Learned estimates of DFT results for known or invented materials

* glassy Al2O3–TiO2–SiO2 (39.9 mol% Al2O3, 42 mol% TiO2, 18.2 mol% SiO2): ML-r2SCAN+rVV10 (remark: a learned potential made the glass) mass density 3.3 g/cm³
* amorphous Hf54Fe32Zr14 oxide: ML-r2SCAN+rVV10 (remark: a learned potential made the glass) mass density 7.8 g/cm³
* glassy Al2O3–MgO (48.1 mol% Al2O3, 51.9 mol% MgO): ML-r2SCAN+rVV10 (remark: a learned potential made the glass) mass density 3.0 g/cm³
* amorphous Zr96Hf4 oxide: ML-r2SCAN+rVV10 (remark: a learned potential made the glass) mass density 5.7 g/cm³
* glassy Si0.46Al0.42B0.12O0.88N0.56: ML-r2SCAN+rVV10 (remark: a learned potential made the glass) mass density 2.8 g/cm³
* amorphous Al6Si4Te90: ML-r2SCAN+rVV10 (remark: a learned potential made the glass) mass density 5.4 g/cm³
* glassy Se93Ag7: ML-r2SCAN+rVV10 (remark: a learned potential made the glass) mass density 4.6 g/cm³
* glassy B77Mo17Si6: ML-r2SCAN (remark: a learned potential made the glass) mass density 5.9 g/cm³
* glassy TiO2–Ga2O3 (81 mol% TiO2, 19 mol% Ga2O3): ML-r2SCAN+rVV10 (remark: a learned potential made the glass) mass density 4.3 g/cm³
* a-Zr54Mo46: ML-r2SCAN (remark: a learned potential made the glass) mass density 7.9 g/cm³
* a-Fe69B21Ni10: ML-r2SCAN (remark: a learned potential made the glass) mass density 7.5 g/cm³
* glassy S82Se12As6: ML-r2SCAN+rVV10 (remark: a learned potential made the glass) mass density 2.4 g/cm³
* glassy Hf0.53Nb0.47O1.86N0.25: ML-r2SCAN+rVV10 (remark: a learned potential made the glass) mass density 7.2 g/cm³
* amorphous Si55La24B13Hf8 oxynitride with 39% N: ML-r2SCAN+rVV10 (remark: a learned potential made the glass) mass density 4.3 g/cm³
* glassy WO3–TiO2 (58 mol% WO3, 42 mol% TiO2): ML-r2SCAN+rVV10 (remark: a learned potential made the glass) mass density 5.0 g/cm³
* glassy Ta0.41Sc0.22La0.2Lu0.17O1.02N0.6: ML-r2SCAN+rVV10 (remark: a learned potential made the glass) mass density 7.6 g/cm³
* glassy Hf0.65Al0.35O1.22N0.41: ML-r2SCAN+rVV10 (remark: a learned potential made the glass) mass density 8.0 g/cm³
* glassy Hf0.57Al0.22Ba0.21O0.67N0.67: ML-r2SCAN+rVV10 (remark: a learned potential made the glass) mass density 7.4 g/cm³
* glassy Si0.71B0.29O0.95N0.61: ML-r2SCAN+rVV10 (remark: a learned potential made the glass) mass density 2.4 g/cm³
* amorphous Ga54Zn31Zr15 oxide: ML-r2SCAN+rVV10 (remark: a learned potential made the glass) mass density 5.3 g/cm³
* glassy In2O3–HfO2–TiO2 (33.3 mol% In2O3, 36 mol% HfO2, 30.7 mol% TiO2): ML-r2SCAN+rVV10 (remark: a learned potential made the glass) mass density 7.1 g/cm³
* amorphous Zn35Ge33Sn32 oxide: ML-r2SCAN+rVV10 (remark: a learned potential made the glass) mass density 5.6 g/cm³
* glassy Al2O3-TiO2 (molar ratio 65.3:34.7): ML-r2SCAN+rVV10 (remark: a learned potential made the glass) mass density 3.4 g/cm³
* a-Fe56Y21Ti16Zr7: ML-r2SCAN (remark: a learned potential made the glass) mass density 6.0 g/cm³
* a-Co75Nb25: ML-r2SCAN (remark: a learned potential made the glass) mass density 8.9 g/cm³
* glassy TiO2–La2O3–SiO2 (60.8 mol% TiO2, 26.6 mol% La2O3, 12.7 mol% SiO2): ML-r2SCAN+rVV10 (remark: a learned potential made the glass) mass density 5.0 g/cm³
* glassy SiO2–Y2O3–Al2O3 (60.1 mol% SiO2, 28 mol% Y2O3, 11.9 mol% Al2O3): ML-r2SCAN+rVV10 (remark: a learned potential made the glass) mass density 3.7 g/cm³
* glassy MgO–SiO2–SrO (75 mol% MgO, 18 mol% SiO2, 7 mol% SrO): ML-r2SCAN+rVV10 (remark: a learned potential made the glass) mass density 3.1 g/cm³
* glassy Bi2O3–GeO2 (42.9 mol% Bi2O3, 57.1 mol% GeO2): ML-r2SCAN+rVV10 (remark: a learned potential made the glass) mass density 7.1 g/cm³
* amorphous Si21Se65Nb14: ML-r2SCAN+rVV10 (remark: a learned potential made the glass) mass density 3.8 g/cm³
* glassy Zr58P42: ML-r2SCAN+rVV10 (remark: a learned potential made the glass) mass density 5.8 g/cm³
* amorphous Zr60Sc34Ti6 oxide: ML-r2SCAN+rVV10 (remark: a learned potential made the glass) mass density 4.9 g/cm³